Surrogate-model predictions

- wurtzite GaN in P63mc, Mn on Ga's site next to W on Ga's site: ML-predicted DFT-HSE06 association energy for Mn_Ga⁰ + W_Ga³⁺ ⇌ (Mn_Ga–W_Ga)³⁺ (positive means attraction) 0.25 eV
- corundum (Al2O3), nearest-neighbor C_i–Cu_i pair: ML-DFT-HSE06 (remark: shallow levels aren't counted) E(6+/3+) - E_VBM 1.49 eV
- baddeleyite-type HfO2, nearest-neighbor Al_Hf–P_O pair: surrogate DFT-HSE06 (remark: shallow levels aren't counted) E_CBM - E(6+/4+) 4.48 eV
- 4H-SiC in P6_3mc, Si-vacancy-assisted migration of Si-site In, charge state +1: estimated DFT-r2SCAN migration barrier 6.33 eV
- zinc-blende GaAs in F-43m, nearest-neighbor Be_Ga–As_i pair: ML-estimated DFT-HSE06 association energy for Be_Ga⁻ + As_i⁻ ⇌ (Be_Ga–As_i)²⁻ (positive means attraction) 0.14 eV
- diamond cubic Si in Fd-3m, nearest-neighbor Co_i–Cr_i pair: surrogate DFT-HSE06 (remark: shallow levels aren't counted) E_CBM - E(+/0) 0 eV
- c-BN, nearest-neighbor Cl_N–La_B pair: ML-DFT-HSE06 association energy for Cl_N⁺ + La_B⁰ ⇌ (Cl_N–La_B)⁺ (positive means attraction) 0.9 eV
- alpha-Ge, nearest-neighbor In_Ge–Si_Ge pair: ML-predicted DFT-HSE06 association energy for In_Ge⁻ + Si_Ge⁰ ⇌ (In_Ge–Si_Ge)⁻ (positive means attraction) 0 eV
- α-quartz SiO2, nearest-neighbor F_O–Cu_i pair: estimated DFT-HSE06 association energy for F_O⁻ + Cu_i⁺ ⇌ (F_O–Cu_i)⁰ (positive means attraction) 2.59 eV
- tetragonal ZrO2 in P4_2/nmc, Ga hopping between interstitial positions, charge state +3: ML-predicted DFT-r2SCAN migration barrier 1.97 eV
- C in Fd-3m, nearest-neighbor W_C–Co_i pair: ML-estimated DFT-HSE06 association energy for W_C⁻ + Co_i⁰ ⇌ (W_C–Co_i)⁻ (positive means attraction) 2.92 eV